Sr0.5Pb0.5SnO3/Sr0.5Pb0.5ZrO3, strained to KTaO3 (001) / an ML model of a dielectric-dependent hybrid + spin-orbit coupling (remark: this method failed a lab check) / electron barrier from the first layer into the second 1.14 eV
La0.5Y0.5ScO3/Sr0.5Pb0.5HfO3 on GdScO3(001) / an ML model of a dielectric-dependent hybrid + spin-orbit coupling (remark: this method failed a lab check) / electron barrier from the first layer into the second -1.65 eV
β-Al0.5In0.5GaO3/β-Al0.5In0.25Ga1.25O3, strained to β-Al0.75In0.25GaO3 (−201) / an ML model of a dielectric-dependent hybrid + spin-orbit coupling (remark: this method failed a lab check) / electron barrier from the first layer into the second 0.16 eV
BaHf0.25Sn0.75O3/KTaO3, strained to KTaO3 (001) / an ML model of a dielectric-dependent hybrid + spin-orbit coupling (remark: this method failed a lab check) / electron barrier from the first layer into the second -1.00 eV
BaSn0.75Ti0.25O3/LaLuO3, strained to YGaO3 (001) / an ML model of a dielectric-dependent hybrid + spin-orbit coupling (remark: this method failed a lab check) / electron barrier from the first layer into the second 2.70 eV
CaSnO3/NaTaO3, strained to SrGeO3 (001) / an ML model of a dielectric-dependent hybrid + spin-orbit coupling (remark: this method failed a lab check) / electron barrier from the first layer into the second -0.59 eV
Sr0.5Pb0.5SnO3/LaAlO3, strained to BaSnO3 (001) / an ML model of a dielectric-dependent hybrid + spin-orbit coupling (remark: this method failed a lab check) / electron barrier from the first layer into the second 1.58 eV
β-In0.25Ga1.75O3/β-Y0.25Lu0.25Ga1.5O3, strained to β-Al1.25Ga0.75O3 (010) / an ML model of a dielectric-dependent hybrid + spin-orbit coupling (remark: this method failed a lab check) / electron barrier from the first layer into the second 0.73 eV
AgNbO3/LaScO3 on Ba0.5Pb0.5TiO3(001) / an ML model of a dielectric-dependent hybrid + spin-orbit coupling (remark: this method failed a lab check) / electron barrier from the first layer into the second 3.20 eV
PbHfO3/KTa0.5Nb0.5O3, strained to PbTiO3 (001) / an ML model of a dielectric-dependent hybrid + spin-orbit coupling (remark: this method failed a lab check) / electron barrier from the first layer into the second -0.77 eV
Ca0.5Pb0.5Zr0.75Sn0.25O3/KTaO3, strained to SrTiO3 (001) / an ML model of a dielectric-dependent hybrid + spin-orbit coupling (remark: this method failed a lab check) / electron barrier from the first layer into the second -1.79 eV
KTaO3/LaAl0.25Sc0.75O3, strained to SrTiO3 (001) / an ML model of a dielectric-dependent hybrid + spin-orbit coupling (remark: this method failed a lab check) / electron barrier from the first layer into the second 2.76 eV
LaYO3/SrZr0.25Hf0.75O3, strained to SrSnO3 (001) / an ML model of a dielectric-dependent hybrid + spin-orbit coupling (remark: this method failed a lab check) / electron barrier from the first layer into the second -1.16 eV
β-Al0.25In0.5Ga1.25O3/β-Al0.75In0.25GaO3, strained to β-Al0.25In0.5Ga1.25O3 (010) / an ML model of a dielectric-dependent hybrid + spin-orbit coupling (remark: this method failed a lab check) / electron barrier from the first layer into the second 0.69 eV
β-BiGaO3/β-Al1.25Ga0.75O3, strained to β-Ga2O3 (010) / an ML model of a dielectric-dependent hybrid + spin-orbit coupling (remark: this method failed a lab check) / electron barrier from the first layer into the second 1.78 eV
CaSnO3/AgTa0.5Nb0.5O3 on LaAl0.25Sc0.75O3(001) / an ML model of a dielectric-dependent hybrid + spin-orbit coupling (remark: this method failed a lab check) / electron barrier from the first layer into the second -0.75 eV
β-Al0.5Ga1.5O3/β-Al0.25In0.25Ga1.5O3, strained to β-Al0.5In0.25Ga1.25O3 (010) / an ML model of a dielectric-dependent hybrid + spin-orbit coupling (remark: this method failed a lab check) / electron barrier from the first layer into the second -0.46 eV
BiAl0.75Sc0.25O3/BaTiO3, strained to Sr0.5Pb0.5SnO3 (001) / an ML model of a dielectric-dependent hybrid + spin-orbit coupling (remark: this method failed a lab check) / electron barrier from the first layer into the second -0.27 eV
Ba0.5Pb0.5Ti0.75Ge0.25O3/BaTi0.25Ge0.75O3, strained to AgSbO3 (001) / an ML model of a dielectric-dependent hybrid + spin-orbit coupling (remark: this method failed a lab check) / electron barrier from the first layer into the second -0.05 eV
β-Al0.75In0.25GaO3/β-Al0.5In0.25Ga1.25O3, strained to β-In0.25Ga1.75O3 (010) / an ML model of a dielectric-dependent hybrid + spin-orbit coupling (remark: this method failed a lab check) / electron barrier from the first layer into the second -0.27 eV
YAl0.5Sc0.5O3/KTaO3, strained to PbTiO3 (001) / an ML model of a dielectric-dependent hybrid + spin-orbit coupling (remark: this method failed a lab check) / electron barrier from the first layer into the second -2.98 eV
β-In0.25Ga1.75O3/β-Al1.25In0.5Ga0.25O3, strained to β-In0.25Ga1.75O3 (010) / an ML model of a dielectric-dependent hybrid + spin-orbit coupling (remark: this method failed a lab check) / electron barrier from the first layer into the second 0.65 eV
KTaO3/NaNb0.75Sb0.25O3, strained to Ba0.5Pb0.5TiO3 (001) / an ML model of a dielectric-dependent hybrid + spin-orbit coupling (remark: this method failed a lab check) / electron barrier from the first layer into the second -0.26 eV
K0.5Ag0.5Nb0.5Sb0.5O3/Sr0.5Pb0.5ZrO3, strained to NdScO3 (001) / an ML model of a dielectric-dependent hybrid + spin-orbit coupling (remark: this method failed a lab check) / electron barrier from the first layer into the second 1.04 eV
LaScO3/PbTiO3 on BaSnO3(001) / an ML model of a dielectric-dependent hybrid + spin-orbit coupling (remark: this method failed a lab check) / electron barrier from the first layer into the second -2.70 eV
Ba0.5Pb0.5ZrO3/PbSnO3 on PbSnO3(001) / an ML model of a dielectric-dependent hybrid + spin-orbit coupling (remark: this method failed a lab check) / electron barrier from the first layer into the second -1.23 eV
K0.5Na0.5Ta0.5Sb0.5O3/YSc0.5Lu0.5O3 on La0.5Y0.5Ga0.25Sc0.75O3(001) / an ML model of a dielectric-dependent hybrid + spin-orbit coupling (remark: this method failed a lab check) / electron barrier from the first layer into the second 2.24 eV
La0.5Y0.5LuO3/KTa0.25Nb0.75O3, strained to Ba0.5Pb0.5TiO3 (001) / an ML model of a dielectric-dependent hybrid + spin-orbit coupling (remark: this method failed a lab check) / electron barrier from the first layer into the second -3.84 eV
β-Al1.25Ga0.75O3/β-Al0.5Ga1.5O3, strained to β-Al1.5In0.25Ga0.25O3 (010) / an ML model of a dielectric-dependent hybrid + spin-orbit coupling (remark: this method failed a lab check) / electron barrier from the first layer into the second -0.85 eV
Ba0.5Pb0.5Zr0.5Sn0.5O3/LaLuO3, strained to LaLuO3 (001) / an ML model of a dielectric-dependent hybrid + spin-orbit coupling (remark: this method failed a lab check) / electron barrier from the first layer into the second 2.53 eV
β-Al0.75Ga1.25O3/β-Al1.25In0.5Ga0.25O3 on β-Al0.25Ga1.75O3(010) / an ML model of a dielectric-dependent hybrid + spin-orbit coupling (remark: this method failed a lab check) / electron barrier from the first layer into the second -0.43 eV
K0.5Na0.5Ta0.5Sb0.5O3/SrSnO3 on Sr0.5Pb0.5Hf0.5Sn0.5O3(001) / an ML model of a dielectric-dependent hybrid + spin-orbit coupling (remark: this method failed a lab check) / electron barrier from the first layer into the second -0.76 eV